amorphous W82Si18 / ML-DFT-r2SCAN (remark: a learned potential made the glass) / density: 16.49 g/cm³
amorphous Ta49Co27B24 / ML-DFT-r2SCAN (remark: a learned potential made the glass) / density: 13.63 g/cm³
a-(CaO)$_{0.79}$(WO$_{3}$)$_{0.21}$ / ML-r2SCAN+rVV10 (remark: a learned potential made the glass) / density: 4.16 g/cm³
a-Ga$_{0.65}$Zr$_{0.21}$Zn$_{0.14}$O$_{1.535}$ / ML-r2SCAN+rVV10 (remark: a learned potential made the glass) / density: 5.27 g/cm³
a-(Ga$_{2}$O$_{3}$)$_{0.748}$(ZnO)$_{0.198}$(In$_{2}$O$_{3}$)$_{0.054}$ / ML-r2SCAN+rVV10 (remark: a learned potential made the glass) / density: 5.37 g/cm³
a-(ZrO$_{2}$)$_{0.754}$(Ta$_{2}$O$_{5}$)$_{0.114}$(Ga$_{2}$O$_{3}$)$_{0.084}$(MgO)$_{0.048}$ / ML-r2SCAN+rVV10 (remark: a learned potential made the glass) / density: 6.00 g/cm³
amorphous Te49Ba18Ge17Si16 oxide / ML-r2SCAN+rVV10 (remark: a learned potential made the glass) / density: 4.89 g/cm³
a-(HfO$_{2}$)$_{0.726}$(La$_{2}$O$_{3}$)$_{0.146}$(Al$_{2}$O$_{3}$)$_{0.076}$(Y$_{2}$O$_{3}$)$_{0.051}$ / ML-r2SCAN+rVV10 (remark: a learned potential made the glass) / density: 7.71 g/cm³
Nb$_{61}$Cu$_{39}$ metallic glass / ML-DFT-r2SCAN (remark: a learned potential made the glass) / density: 8.49 g/cm³
a-Zn$_{15}$Ge$_{19}$Te$_{32}$Se$_{34}$ / ML-r2SCAN+rVV10 (remark: a learned potential made the glass) / density: 4.94 g/cm³
a-Nb$_{60}$Ag$_{12}$As$_{12}$Te$_{16}$ / ML-r2SCAN+rVV10 (remark: a learned potential made the glass) / density: 8.00 g/cm³
a-(In$_{2}$O$_{3}$)$_{0.493}$(SiO$_{2}$)$_{0.448}$(WO$_{3}$)$_{0.06}$ / ML-r2SCAN+rVV10 (remark: a learned potential made the glass) / density: 5.57 g/cm³